{"compound": "SrAg2Ta2O7 (strontium silver tantalum oxide)", "space_group": "Immm, orthorhombic", "system": "strontium vacancy diffusion, ion charge: 2, path: the easiest", "method": "ML-r2SCAN+U on a learned potential's paths", "migration barrier [eV]": 3.73}
{"compound": "SrBe(SO4)2", "space_group": "R-3, rhombohedral", "system": "neutral vacant sulfur site (VS), sulfur chemical potential at its upper limit", "method": "ML-r²SCAN", "formation energy [eV]": 9.13}
{"compound": "BaScZrN3 (barium scandium zirconium nitride)", "space_group": "P21/m, monoclinic", "method": "ML-r²SCAN", "formation energy [eV per atom]": -1.64}
{"compound": "junction between Y0.5Bi0.5ScO3 and KTa0.75Nb0.25O3, strained to Sr0.5Pb0.5Sn0.5Ti0.5O3 (001)", "method": "an ML model of a dielectric-dependent hybrid + SOC", "remark": "this method failed a lab check", "electron barrier from the first layer into the second [eV]": -1.61}
{"compound": "RbInO2", "space_group": "Fd-3m", "method": "ML-r²SCAN", "mean electron effective mass [electron masses]": 0.30}
{"compound": "Ag (001)–Al-terminated LiAlO2 (101) (γ-LiAlO2 type) interface", "method": "ML-r2SCAN+rVV10 with HSE06 band edges", "electron barrier [eV]": 3.25}
{"compound": "Ge5Pt2", "space_group": "R-3m, rhombohedral", "method": "ML-GGA-PBEsol", "shear modulus [GPa]": 30.0}
{"compound": "junction between CdMgTe (Cd content 50%) and MgSeTe (Te content 68.75%), strained to MgSe0.1875Te0.8125 (110)", "method": "ML-HSE06 + SOC", "remark": "this method failed a lab check", "electron barrier from the first layer into the second [eV]": 0.12}
{"compound": "BaSrLuBiO6", "space_group": "P-1, triclinic", "method": "ML-r2SCAN+rVV10", "shear modulus [GPa]": 73}
{"compound": "ErRh2Si (erbium rhodium silicide)", "space_group": "Pnma, orthorhombic", "system": "neutral vacant erbium site (VEr), erbium chemical potential at its upper limit", "method": "ML-r²SCAN", "formation energy [eV]": 4.30}
{"compound": "GdMg6GaGe2O13", "space_group": "P-1", "system": "(010) surface", "method": "ML-r²SCAN", "ionization potential [eV]": 5.82}
{"compound": "Sr16SnSi7O32", "space_group": "P1", "method": "ML-r2SCAN and PBEsol+U", "static dielectric constant": 14.1}
{"compound": "RhPdPtSb (rhodium palladium platinum antimonide)", "space_group": "P4/nmm, tetragonal", "method": "ML-r²SCAN", "estimated band gap [eV]": 0.00}
{"compound": "Fe2Ir", "space_group": "Fd-3m", "method": "ML-r²SCAN", "plasma frequency [eV]": 4.45}
{"compound": "junction between SrSnO3 and KTa0.75Nb0.25O3, strained to NdScO3 (001)", "method": "an ML model of a dielectric-dependent hybrid + SOC", "remark": "this method failed a lab check", "hole barrier from the first layer into the second [eV]": -0.53}
{"compound": "Y2Ti3O9 (yttrium titanium oxide)", "space_group": "P-1, triclinic", "method": "ML-HSE", "electronic permittivity": 4.61}